crystal & symmetry & theory & permittivity at 633 nm (ε2) \\
\hline
Fe₄Sm₃Ge₄ & Immm & ML-DFT-r2SCAN & 16.7 \\
ScTa₆Sn₆ & P6/mmm & ML-DFT-r2SCAN & 20.4 \\
MnPt₃ & I4/mmm & ML-DFT-r2SCAN & 31.0 \\
Ca₂VAg₂MoPd₆ & R3m & ML-DFT-r2SCAN & 22.4 \\
SrSc₇Ge₆ & P4/nmm & ML-DFT-r2SCAN & 17.7 \\
Sr₆Ga₆Cu₄Pd₅Pt₃ & P4/nmm & ML-DFT-r2SCAN & 12.6 \\
BiPdCuZn & P-62m & ML-DFT-r2SCAN & 20.6 \\
La8In3AgAu5 & Pc & ML-DFT-r2SCAN & 17.5 \\